# Machine-learning estimates (not calculations)

At the ML-DFT-r2SCAN level, the (110) surface of CaB3N (P4/mbm) shows a work function of 3.05 eV. At the ML-evGW0 level, As4O13Te (Imma) shows a predicted band gap of 3.77 eV. According to ML-r2SCAN+rVV10, amorphous Se0.6Sb0.35Ta0.05 (remark: a learned potential made the glass) has a density of 5.31 g/cm³. At the ML-HSE06 + SOC level, GaAs0.5Sb0.5/Zn0.125Cd0.875S on InP(110) (remark: this method failed a lab check) shows an electron barrier from the first layer into the second of -0.41 eV.